Estimates, from a fitted model

For each compound: ML-estimated band gap [eV]; ML-estimated thermal conductivity [W/(m K)]
SiAl₅Pb₄S₁₂ = 2.6 0.84
rubidium hafnium zirconium fluoride (Rb₂Hf₀.₉₅Zr₀.₀₅F₆) = 9.5 1.48
KFe₃Se₂.₇S₀.₃ = 0.70 1.54
STe = 1.4 1.91
lithium beryllium tin selenide (Li₂BeSnSe₄) = 2.3 3.43
Dy6ZnSiAg2S13 = 2.5 0.90
As0.6H14K3O11P0.4 = 5.8 1.08
lanthanum gallium molybdenum nitride (La₃GaMoN₆) = 1.9 3.06
Ge0.75Si0.25C = 2.7 138
barium calcium europium phosphide (Ba₂Ca₀.₉₆Eu₀.₀₄P₂) (space group No. 14) = 1.4 1.10
TmSiBO₅ (space group No. 144) = 7.4 4.02
potassium cesium bromide (K₂CsBr₃) = 6.9 1.49
TcK₂Br₃Cl₃ = 1.9 0.72
BiCd₂PO₆ = 3.3 1.49
manganese tantalum vanadium oxide (Mn₄Ta₁.₆V₀.₄O₉) = 2.9 2.59
zinc tungsten molybdenum oxide (ZnW₀.₅Mo₀.₅O₄) = 3.4 2.11